At the ML-r2SCAN+rVV10 with HSE06 band edges level, interstitial H in WSe2 in P63/mmc (remark: further charges may be stable) shows an E(0/−1) - E_VBM of 1.41 eV.
According to ML-r2SCAN, tetragonal Rb11Na5Np6Zn3O30 in I-4m2 has a ΔHf of -2.38 eV/atom.
According to ML-HSE06 on a learned potential's paths, N migration by the interstitial mechanism in C11H23N3OS2 in P-1 (charge: 2, path: the easiest) has a migration energy ΔEm of 0.74 eV.
According to ML-r2SCAN+rVV10, amorphous zirconium indium silicon oxide (Zr0.67In0.18Si0.15O1.91) (remark: a learned potential made the glass) has a per-atom formation energy of -3.26 eV/atom.
At the ML-r2SCAN level, monoclinic FePd3Si2 in P2_1/m shows a bare plasma frequency ωpl of 2.93 eV.
According to ML-r2SCAN, hexagonal BaPd3Al2 in P6/mmm has a bare plasma frequency ωpl of 4.86 eV.
According to ML-r2SCAN, amorphous hafnium titanium lanthanum oxide (Hf0.77Ti0.16La0.07O1.965) (remark: a learned potential made the glass) has a static dielectric constant of 20.8.
According to ML-HSE06, a (0001) slab of rhombohedral LaCdAsO in R-3m (from the bulk band edges) has an ionisation energy of 3.91 eV.
According to ML-r2SCAN with HSE06 band edges, a native O interstitial in monoclinic gallium oxide (Ga2O3) in C2/m (remark: further charges may be stable) has an E(+1/0) - E_VBM of 1.36 eV.
At the ML-r2SCAN level, a stack with a mixed oxide of neodymium (75%) and lutetium (25%) between amorphous SiO2 and amorphous HfO2 (remark: a learned potential made the glass; this method failed a lab check; the HfO2 is largely crystalline) shows a shift in threshold voltage of -0.497 V.
At the ML-r2SCAN level, Os on CdZnTe2(110) shows an energy per unit interface area of 2.10 J m-2.
According to ML-r2SCAN+rVV10, a FeB-type ZrGe(110)/tetragonal AlInP2(100) [zincblende (110)] junction (remark: this method failed a lab check) has a W_sep of 1.52 J m-2.